formula; method; valence offset (film less substrate) [eV]
Ba₂PdF₆ (100)/YF₃ (101); ML-r²SCAN+rVV10 with HSE06 band edges; 2.70
IrP₃ (100)/InGaO₃ (112̄0); ML-r²SCAN+rVV10 with HSE06 band edges; 3.61
PbTe (111)/AgInTe₂ (110); ML-r²SCAN+rVV10 with HSE06 band edges; 0.21
CsS (011)/Al₅C₃N (0001); ML-r²SCAN+rVV10 with HSE06 band edges; 0.33
F-43m AlAs(110) on Fm-3m CaTe(100); ML-r²SCAN+rVV10 with HSE06 band edges; -0.26
Te (101̄0)/Li₃P (0001); ML-r²SCAN+rVV10 with HSE06 band edges; 0.22
MnO₂ (100)/SrTiO₃ (100); ML-r²SCAN+rVV10 with HSE06 band edges; -0.03
BeO (101̄0)/Ga₂Si₂O₇ (110) (C2/m); ML-r²SCAN+rVV10 with HSE06 band edges; 0.58
Cu₂ZnSnS₄ (100)/ZnIn₂Te₄ (100); ML-r²SCAN+rVV10 with HSE06 band edges; -0.16
MgBr₂ (0001)/GaSb (110); ML-r²SCAN+rVV10 with HSE06 band edges; -3.37
BaTiF₆ (112̄0)/Si (100); ML-r²SCAN+rVV10 with HSE06 band edges; -5.84
CaO (100)/AlN (112̄0); ML-r²SCAN+rVV10 with HSE06 band edges; -1.10
C2/c Y2SiO5(10-1) on Immm Na2PtO2(001); ML-r²SCAN+rVV10 with HSE06 band edges; -2.67
CdCN₂ (112̄0)/CuGaS₂ (101); ML-r²SCAN+rVV10 with HSE06 band edges; -0.82
BaS (100)/CaCN₂ (112̄0); ML-r²SCAN+rVV10 with HSE06 band edges; 0.26
hexagonal CdS (0001)B/CaZn₂As₂ (0001), lattice match 2; ML-r²SCAN+rVV10 with HSE06 band edges; -1.61
GaP (110)/KBr (100); ML-r²SCAN+rVV10 with HSE06 band edges; 1.68
K₂Te (110)/Zn₂SnO₄ (001) [spinel (100)]; ML-r²SCAN+rVV10 with HSE06 band edges; 1.43
cubic SrZrO₃ (100)/hexagonal CdS (101̄0); ML-r²SCAN+rVV10 with HSE06 band edges; -0.91
P-6m2 GaSe(0001) on P-3m1 MgO2H2(0001); ML-r²SCAN+rVV10 with HSE06 band edges; 0.24
KCuO₂ (010)/SrTiO₃ (100), lattice match 3; ML-r²SCAN+rVV10 with HSE06 band edges; 0.24
Bi₂Te₂Se (0001)/hexagonal CdSe (101̄0); ML-r²SCAN+rVV10 with HSE06 band edges; 0.35
In₂Si₂O₇ (110)/Zn₂V₂O₇ (110); ML-r²SCAN+rVV10 with HSE06 band edges; -0.48
KMgF₃ (100)/AgAuF₄ (100); ML-r²SCAN+rVV10 with HSE06 band edges; -1.72
Fm-3m NaI(100) on Pnma YCuS2(100); ML-r²SCAN+rVV10 with HSE06 band edges; -0.72
CdSnP₂ (100)/YN (100); ML-r²SCAN+rVV10 with HSE06 band edges; 0.43
Fddd Sc2Se3(001) on Fd-3m Si(100), fit 2; ML-r²SCAN+rVV10 with HSE06 band edges; -0.48
ScN (100)/GaSe (0001) (P6₃/mmc); ML-r²SCAN+rVV10 with HSE06 band edges; 1.26
HgI₂ (001)/tetragonal BaTiO₃ (100); ML-r²SCAN+rVV10 with HSE06 band edges; 0.73
NiBr₂ (0001)/trigonal GeO₂ (101̄0); ML-r²SCAN+rVV10 with HSE06 band edges; 2.45
Ca₂ZnN₂ (001)/XeF₄ (102̄); ML-r²SCAN+rVV10 with HSE06 band edges; 2.58
Aea2 Si2CN4(100) on Fd-3m Ge(111); ML-r²SCAN+rVV10 with HSE06 band edges; -2.46